Surrogate-model predictions

ML-r2SCAN+rVV10 gives Pm-3n Mo3Ge(111) on Pm-3n Mo3Ga(100) a work of interfacial separation of 5 J/m².
ML-r2SCAN+rVV10 predicts that gold(100) on a lithium selenide (110) substrate (remark: this method failed a lab check: work of separation) has a work of interfacial separation of 1 J/m².